Compound  Space group  Method  Result
Ca4As2S  I-42d  ML-r2SCAN+rVV10  mh 0.6 m₀
triclinic Si₁₀H₁₀F₂O₈S₂Zn  P-1  ML-r2SCAN+rVV10  mh 4 m₀
monoclinic GeWO₄  C2/c  ML-r2SCAN+U  mh 1.4 m₀
orthorhombic NaZn₂AlS₄  Pmn2₁  ML-r2SCAN+rVV10  mh 1.4 m₀
monoclinic Sc₂MoO₆  P2₁/c  ML-r2SCAN, averaged at 300 K, over all directions  direction-averaged hole mass 4 m₀
tetragonal CaMg₂MnTe₄  I4/mmm  ML-DFT (r2SCAN)  mh 0.6 m₀
triclinic AsH₁₀C₁₃BrO  P-1  ML-r2SCAN+rVV10  mh 8 m₀
rhombohedral Na₃Ag(NO₃)₄  R32  ML-DFT (r2SCAN)  mh 16 m₀